Estimated by a model fitted to DFT

4H-SiC, Ag on C's site next to O on C's site | estimated HSE06 | energy lowering upon pairing, Ag_C(-1) + O_C(+1) → Ag_C–O_C(0): 2.75 eV
wurtzite ZnO in P63mc, Ni_Zn substitutional defect directly beside Ag at a site normally held by Zn | surrogate HSE06 | binding energy when E_F lies at the valence band's top: -0.01 eV
germanium, complex of P substituting for Ge and a Ti_Ge substitution | ML-HSE06 | neutral binding energy: 0.24 eV
bulk 2H-WS2, nearest-neighbor pair of Sr replacing a W atom and substitutional Sn on the W sublattice | ML-predicted HSE06 | binding energy of the neutral pair: 0.8 eV
HfZrO4 in Pc, nearest-neighbor pair of substitutional W on the Hf sublattice and P on the Hf site, an ordered alloy | surrogate HSE06 | binding energy for E_F pinned at the host's own trapped hole's level: 0.5 eV
2H-MoS2 in P63/mmc, Se_S substitution paired with Y at a Mo site | ML-predicted HSE06 | binding energy (positive if they attract) (between neutral defects): -0.01 eV
θ-Al2O3 in C2/m, single O vacancy as a nearest neighbour of Ca at a site normally held by Al | estimated HSE06 | binding energy evaluated at the valence band's top: 0.82 eV
zinc-blende InP, Cd_In-Ge_In complex | ML-predicted HSE06 | binding energy for E_F pinned at mid-gap: 0.32 eV
hafnon (hafnium orthosilicate), defect pair of a gallium-for-silicon substitution and an interstitial vanadium atom | ML-HSE06 | binding energy for (Ga_Si–vanadium_i)^{-2} from Ga_Si^{-1} + vanadium_i^{-1} (positive if bound): 0.16 eV
bixbyite In2O3, complex of F at an interstitial site and one Be atom in place of a host In atom at nearest-neighbour separation | ML-predicted HSE06 | charge-conserving binding energy for Be_In(0) + F_i(-1) → Be_In–F_i(-1): 0.58 eV
wurtzite GaN, C on Ga's site next to interstitial F | ML-predicted HSE06 | energy lowering upon pairing, C_Ga(+1) + F_i(0) → C_Ga–F_i(+1): 1.74 eV
diamond, nitrogen replacing a carbon atom next to a fluorine atom at an interstitial site | surrogate HSE06 | Fermi-level-dependent binding energy at the valence band's top: 2.24 eV